Machine-learning estimates, not calculations

* I4/mmm Sr4As2O(001) on P4/nmm WO3(001): ML-estimated r²SCAN+rVV10 work of separation 0.74 J/m²